Surrogate-model predictions

formula; method; remark; result
Pmc21 AlGaN2(100) [wurtzite (11-20)] on I-42d ZnGeP2(100); estimated r2SCAN+rVV10; -; separation work 1.71 J/m^2
cubic BaNbO3(100) deposited on cubic TiC(100); estimated r2SCAN+rVV10; -; separation work 1.95 J/m^2
I41md NbAs(101) on P41212 Ti5Si4(100); estimated r2SCAN+rVV10; -; separation work 3.43 J/m^2
orthorhombic YSi(010) deposited on hexagonal NbN(10-12); estimated r2SCAN+rVV10; -; separation work 2.81 J/m^2
fcc Pb(110) deposited on chalcopyrite ZnSnSb2(110); estimated r2SCAN+rVV10; this method failed a lab check: work of separation; separation work 0.77 J/m^2
hexagonal FeSn(20-21) deposited on rhombohedral MgTiO3(01-12); estimated r2SCAN+rVV10; this method failed a lab check: work of separation; separation work 1.09 J/m^2
P-3m1 Ta2C(0001) on Pm-3m Fe4N(111); estimated r2SCAN+rVV10; -; separation work 5.33 J/m^2
trigonal TiSe2(0001) deposited on orthorhombic TaNi3(010); estimated r2SCAN+rVV10; -; separation work 2.12 J/m^2
P4/nmm HfSiS(001) on Fm-3m K2SnCl6(100); estimated r2SCAN+rVV10; this method failed a lab check: work of separation; separation work 0.21 J/m^2
P42/mnm TaO2(100) on Pnma PtGe(101); estimated r2SCAN+rVV10; -; separation work 0.7 J/m^2
hexagonal Nb2AlC(0001) deposited on orthorhombic CaTiO3(100); estimated r2SCAN+rVV10; this method failed a lab check: work of separation; separation work 2.8 J/m^2
hexagonal Be(10-11) deposited on bcc Cr(110); estimated r2SCAN+rVV10; -; separation work 4.08 J/m^2
body-centered tetragonal In(110) deposited on orthorhombic SrGd2O4(100); estimated r2SCAN+rVV10; this method failed a lab check: work of separation; separation work 0.83 J/m^2
Fm-3m NdS(100) on Pnma ZrPtGe(001); estimated r2SCAN+rVV10; -; separation work 1.95 J/m^2
cubic LaTe(100) deposited on cubic PtAl(100); estimated r2SCAN+rVV10; -; separation work 1.75 J/m^2
P63/mmc PtSn(10-10) on Fm-3m VN(100); estimated r2SCAN+rVV10; -; separation work 1.06 J/m^2
Im-3m W(100) on Fm-3m NdSe(100); estimated r2SCAN+rVV10; -; separation work 2.36 J/m^2
α-W(110) deposited on face-centered cubic Ag(100); estimated r2SCAN+rVV10; -; separation work 3.14 J/m^2
orthorhombic PdSi(011) deposited on pyroxene-type BiGaO3(001); estimated r2SCAN+rVV10; this method failed a lab check: work of separation; separation work 1.49 J/m^2
monoclinic Hf2Te(001) deposited on WC-type MoP(10-11); estimated r2SCAN+rVV10; -; separation work 2.18 J/m^2
SnSe(100) (Pnma) deposited on trigonal BaMg2Sb2(0001); estimated r2SCAN+rVV10; -; separation work 0.57 J/m^2
R-3c Zr3O(0001) on Cmc21 Sr2Nb2O7(010); estimated r2SCAN+rVV10; this method failed a lab check: work of separation; separation work 2.73 J/m^2
P6/mmm NbB2(10-11) on P63/mmc PtSn(10-10); estimated r2SCAN+rVV10; -; separation work 1.69 J/m^2
Im-3m Na(100) on Fm-3m HfN(100); estimated r2SCAN+rVV10; -; separation work 0.59 J/m^2
TiSi2(111) (Fddd) deposited on trigonal Sm2O2Se(01-11); estimated r2SCAN+rVV10; this method failed a lab check: work of separation; separation work 0.97 J/m^2
Fe(110) in contact with BeAl2O4(100); estimated r2SCAN+rVV10; this method failed a lab check: a work of adhesion's change between two substrates; ideal work of separation (W_sep) 1.76 J/m^2
A15 Nb3Au(100) deposited on trigonal Tm2O2S(01-11); estimated r2SCAN+rVV10; this method failed a lab check: work of separation; separation work 2.1 J/m^2
cubic LaTe(100) deposited on cubic BaF2(110); estimated r2SCAN+rVV10; this method failed a lab check: work of separation; separation work 0.57 J/m^2
Pbcn W2C(101) on Fm-3m Co2FeAl(111); estimated r2SCAN+rVV10; -; separation work 4.95 J/m^2
orthorhombic YGe3(010) deposited on hexagonal CaIn2P2(10-12); estimated r2SCAN+rVV10; this method failed a lab check: work of separation; separation work 1.87 J/m^2
cubic Ge(110) deposited on cubic Li2Te(111); estimated r2SCAN+rVV10; -; separation work 0.45 J/m^2
Cd(0001) in contact with NbB(111); estimated r2SCAN+rVV10; this method has passed no lab check, and failed one on pairs that react; ideal work of separation (W_sep) 2.1 J/m^2